Mn1 P2 (P21/c, monoclinic) by ML-DFT-r2SCAN → electron effective mass 1.53 m_e
O2 Sn2 Sr1 (I4/mmm, tetragonal) by ML-DFT-PBEsol → shear modulus 21.2 GPa